Estimates, from a fitted model

For each compound: ML-estimated elastic modulus [GPa]; ML-estimated characteristic Debye temperature [K]; ML-estimated volume modulus [GPa]; ML-estimated enthalpy of formation from the elements [eV/atom]; ML-estimated melting point [K]
Sr0.318Ti0.38Nb0.09Ta0.212C: 273 509 164 -0.61 2472
O₂V₃Ge₄: 170 418 126 -1.01 1438
Ti₀.₃Mo₀.₇C: 480 763 323 -0.42 2738
Ti₂BaAs₂: 104 310 67 -1.05 1997
TlMgInSe3 (F-43m): 36.4 166 28.8 -0.84 1004
ZrNbTaTiVC5: 463 674 261 -0.80 2903
In₀.₉Hg₀.₁: 20.6 111 42.1 -0.05 403
Sn₃NiTm₂: 105 252 84 -0.68 1472
CaC₂O₂: 67 413 63 -1.66 1330
LiFe₀.₉₃Sc₀.₀₇O₂: 184 605 147 -2.04 1521
Fe₂S (I4/mcm): 141 372 117 -0.32 1248
YbPd2: 109 213 133 -0.84 1665
Ni₂O₁₆Ru₂Sb₂Te₃: 136 383 84 -1.27 1253
Y0.99La0.01: 63 241 41.0 -0.09 1760
Ti0.94Hf0.06N (Fm-3m): 458 791 300 -1.79 3053
I₃H₁₁N₄O₉: 17.1 201 13.0 -0.35 375